Predictions of a model fitted to DFT for materials that may not exist (not simulated directly).

ML-r2SCAN meta-GGA run on NaCoVSe3 in Pm finished: bulk elastic modulus = 37.2 GPa
ML-r²SCAN+rVV10 run on non-crystalline 55SiO2·45TiO2 (remark: a learned potential made the glass) finished: density = 2.78 g/cm³